Rough figures, taken from calculations and perturbed at random

## baddeleyite-type hafnia, complex formed by a nitrogen-on-oxygen substitution and a titanium-on-hafnium substitution
approximate hybrid DFT (HSE06) results
remark: the host may rearrange around N_O(+3)
binding energy (positive if they attract) (N_O(+3) + Ti_Hf(0) → N_O–Ti_Hf(+3)): 1.18 eV